Approximate values: calculated results with some random noise added.

Q: What is the approximate r2SCAN+rVV10 with HSE06 band edges conduction-band offset (BiBrTe minus SnS2) for a BiBrTe/SnS2 van der Waals heterostructure? A: about -0.26 eV.
Our approximate r2SCAN+rVV10 with HSE06 band edges estimate of the conduction-band offset (PbO minus HfS3) for PbO on HfS3 is 2.55 eV.
Next is PtSTe on TiNBr (remark: unreliable, as it has next to no gap), where approximate r2SCAN+rVV10 with HSE06 band edges puts the conduction-band offset (PtSTe minus TiNBr) at about 0.93 eV.
Result for an AlOCl/MgI2 van der Waals heterostructure, approximate r2SCAN+rVV10 with HSE06 band edges level, conduction-band offset (AlOCl minus MgI2): 1.28 eV.
Here the conduction-band offset (LaOBr minus SnS2) for a LaOBr/SnS2 van der Waals heterostructure is given by approximate r2SCAN+rVV10 with HSE06 band edges as about 2.87 eV.
The approximate r2SCAN+rVV10 with HSE06 band edges value of the conduction-band offset (HfNCl minus MoS2) for a HfNCl/MoS2 van der Waals heterostructure is about 0.4 eV.
We report the approximate r2SCAN+rVV10 with HSE06 band edges conduction-band offset (Sb2Te3 minus ZrSe3) for Sb2Te3 on ZrSe3 as about -0.3 eV.
In the approximate r2SCAN+rVV10 with HSE06 band edges description of an YOI/SnS2 van der Waals heterostructure, the conduction-band offset (YOI minus SnS2) is about 2.81 eV.
For MoTeS on MoSi2N4, the conduction-band offset (MoTeS minus MoSi2N4) expected from approximate r2SCAN+rVV10 with HSE06 band edges is -1.55 eV.
Going by approximate r2SCAN+rVV10 with HSE06 band edges, the conduction-band offset (AlOCl minus MgI2) for AlOCl on MgI2 should be about 1.25 eV.
With the approximate r2SCAN+rVV10 with HSE06 band edges functional, the conduction-band offset (antimonene minus BiClTe) for an antimonene/BiClTe van der Waals heterostructure works out to 1.1 eV.
This section concerns a PtSeS/PdSe2 van der Waals heterostructure, whose conduction-band offset (PtSeS minus PdSe2) in approximate r2SCAN+rVV10 with HSE06 band edges is about -0.78 eV.
We report the approximate r2SCAN+rVV10 with HSE06 band edges conduction-band offset (WSi2N4 minus SnSe2) for a WSi2N4/SnSe2 van der Waals heterostructure (remark: unreliable, as it has next to no gap) as about 2.20 eV.
For a GeBi2Te4/BiTeI van der Waals heterostructure, approximate r2SCAN+rVV10 with HSE06 band edges gives the conduction-band offset (GeBi2Te4 minus BiTeI) as about 0.59 eV.
Note on a W0.75Mo0.25Se2/WSSe van der Waals heterostructure: conduction-band offset (Mo0.25W0.75Se2 minus WSSe) with approximate r2SCAN+rVV10 with HSE06 band edges is about -0.2 eV.
The approximate r2SCAN+rVV10 with HSE06 band edges result for the conduction-band offset (In2Se3-tet minus GeS) of In2Se3-tet on GeS is about -0.97 eV.
Property: conduction-band offset (MgPSe3 minus SiH); system: a MgPSe3/SiH van der Waals heterostructure; approximate r2SCAN+rVV10 with HSE06 band edges value: about -0.79 eV.
Within approximate r2SCAN+rVV10 with HSE06 band edges, the conduction-band offset (PdS2 minus MoSeTe) for a PdS2/MoSeTe van der Waals heterostructure comes to about -0.6 eV.
